Estimates from a network trained on simulations.

Task: estimate the ML-DFT-r2SCAN result for Al/Co site exchange in Co2Al4Ti6Ta2N5 (No. 4) (charge: 0).
Answer: E_f (close antisite pair) 1.3 eV

Q: What does ML-DFT-r2SCAN give for Au/Zn site exchange in ZnAu5Sr (No. 62) (charge: 0)?
A: The E_f (close antisite pair) is 0.3 eV.

Task: estimate the ML-DFT-r2SCAN result for W/Ca site exchange in aluminate sodalite WAl6Ca4O16 (No. 217) (charge: 0).
Answer: E_f (close antisite pair) 5.5 eV

Q: What does ML-DFT-r2SCAN give for La/Nb site exchange in Nb3LaSe6 (No. 182) (charge: 0)?
A: The E_f (close antisite pair) is 4.8 eV.

Q: What does ML-DFT-r2SCAN give for Pt and La on each other's sites in La3Pt2 (R-3) (charge: 0)?
A: The E_f (close antisite pair) is 2.8 eV.

Q: What does ML-DFT-r2SCAN give for Sn and Zn on each other's sites in ZnSnP14 (Pnma) (charge: 0)?
A: The E_f (close antisite pair) is 1.4 eV.

Q: What does ML-DFT-r2SCAN give for Zn and Pt on each other's sites in Zn2Ir3OsPt3 (P3m1) (charge: 0)?
A: The E_f (close antisite pair) is 0.1 eV.

Q: What does ML-DFT-r2SCAN give for In/Bi site exchange in bismuth indate (No. 62) (charge: 0)?
A: The E_f (close antisite pair) is 1.7 eV.

Task: estimate the ML-DFT-r2SCAN result for Ge and Pa on each other's sites in PaTcGe (P4/nmm) (charge: 0).
Answer: E_f (close antisite pair) 3.4 eV

Task: estimate the ML-DFT-r2SCAN result for Ga/Sc site exchange in ordered Sc0.25Ga0.75N (No. 8) (charge: 0).
Answer: E_f (close antisite pair) -0.6 eV

Q: What does ML-DFT-r2SCAN give for Ti and Zr on each other's sites in TiZr3O8 (I-42m) (charge: 0)?
A: The E_f (close antisite pair) is 0.3 eV.

Task: estimate the ML-DFT-r2SCAN result for Ti/N site exchange in Y2Ti3N6 (No. 12) (charge: 0).
Answer: E_f (close antisite pair) 7.0 eV

Q: What does ML-r2SCAN+rVV10 give for Ac/Sn site exchange in SnAc3C (No. 221) (charge: 0)?
A: The E_f (close antisite pair) is 3.7 eV.

Q: What does ML-DFT-r2SCAN give for Zn/Sc site exchange in AlB2-type Zn2Sc (charge: 0)?
A: The E_f (close antisite pair) is 2.3 eV.

Q: What does ML-r2SCAN+rVV10 give for Pt and Ge on each other's sites in SrPt4Ge12 (Im-3) (charge: 0)?
A: The E_f (close antisite pair) is 1.4 eV.

Task: estimate the ML-DFT-r2SCAN result for Ge/Cd site exchange in cadmium germanium diphosphide (No. 122) (charge: 0).
Answer: E_f (close antisite pair) 1.4 eV